Estimated by a model fitted to DFT

zinc-blende GaP [F-43m], Ni_i defect adjacent to one F atom in place of a host P atom by ML-predicted HSE06 (remark: shallow levels aren't counted) -> ε(0/-2) referenced to the valence band edge 1.9 eV